| Crystal | Space group | Theory | Estimated SOC-corrected band gap [eV] |
|---|---|---|---|
| orthorhombic Hf₂NiSn₆ | Amm2 | ML-r2SCAN meta-GGA | 0.0 |
| orthorhombic Pd₃Pt₂Zn₂ | Cmmm | ML-r2SCAN meta-GGA | 0.0 |